1. Ni3InIO8 (space group R-3m): ML-r2SCAN+U bulk modulus B 136 GPa
2. Cd₆Zr₇Tc(BO₃)₁₄ (space group R-3): ML-r2SCAN bulk modulus B 144 GPa